- Cs6CrFe2Ag3O9 [I4mm]: ML-r²SCAN+U shifted to the HSE06 gap refractive index at long wavelengths 1.92
- CdSc2O4 [Imma]: ML-r²SCAN shifted to the HSE06 gap refractive index at long wavelengths 1.99
- silver zirconium phosphate (AgZr2(PO4)3) [R-3c]: ML-r²SCAN shifted to the HSE06 gap refractive index at long wavelengths 1.70
- Sb3ICl2O3 [I4/mmm]: ML-r²SCAN+rVV10 shifted to the HSE06 gap refractive index at long wavelengths 2.56
- Ba2MgSe3 [Pnma]: ML-r²SCAN+rVV10 shifted to the HSE06 gap refractive index at long wavelengths 2.25
- selenium(VI) oxide (SeO3) [Pm]: ML-r²SCAN shifted to the HSE06 gap refractive index at long wavelengths 1.81
- FrLa(SO4)2 [P2/c]: ML-r²SCAN shifted to the HSE06 gap refractive index at long wavelengths 1.62
- LaGeIrO6 [P-31c]: ML-r²SCAN shifted to the HSE06 gap refractive index at long wavelengths 2.48
- Na2MgCrH7 [Imma]: ML-r²SCAN+U shifted to the HSE06 gap refractive index at long wavelengths 1.76
- Rb2ZrNiO4 [P2/m]: ML-r²SCAN+U shifted to the HSE06 gap refractive index at long wavelengths 1.92
- Sc2TaNbO8 [P2/m]: ML-r²SCAN shifted to the HSE06 gap refractive index at long wavelengths 2.14
- Mg2Co2F11 [P21/m]: ML-r²SCAN+U shifted to the HSE06 gap refractive index at long wavelengths 1.61
- Sb2TeSe2 [C2/m]: ML-r²SCAN+rVV10 shifted to the HSE06 gap refractive index at long wavelengths 4.24
- Pb2CdPuO6 [C2/m]: ML-r²SCAN+U shifted to the HSE06 gap refractive index at long wavelengths 2.35
- FeAgBr4 [P-42c]: ML-r²SCAN+rVV10 shifted to the HSE06 gap refractive index at long wavelengths 2.05
- LaScO2S [P4mm]: ML-r²SCAN shifted to the HSE06 gap refractive index at long wavelengths 2.12
- H2Sc(CO3)(PO4) [P21/m]: ML-r²SCAN shifted to the HSE06 gap refractive index at long wavelengths 1.61
- Ac2Be2GeO7 [P-421m]: ML-r²SCAN shifted to the HSE06 gap refractive index at long wavelengths 1.85
- Y(OH)2Br [P21/m]: ML-r²SCAN shifted to the HSE06 gap refractive index at long wavelengths 1.86
- NaZnInH6 [P-31c]: ML-r²SCAN+U shifted to the HSE06 gap refractive index at long wavelengths 1.84
- Ra4SbAsO [I4mm]: ML-r²SCAN+rVV10 shifted to the HSE06 gap refractive index at long wavelengths 2.80
- CeWO5 [C2/c]: ML-r²SCAN shifted to the HSE06 gap refractive index at long wavelengths 2.19
- C5H5I9S6 [P-1]: ML-r²SCAN+rVV10 shifted to the HSE06 gap refractive index at long wavelengths 2.38
- HfTaMoO6 [P-31c]: ML-r²SCAN shifted to the HSE06 gap refractive index at long wavelengths 2.26